Values estimated by a neural network for possibly hypothetical materials.

When S1 Se2 Si2 Te1 [I2₁2₁2₁, No. 24] is calculated with ML-HSEsol, the ε_s is 7.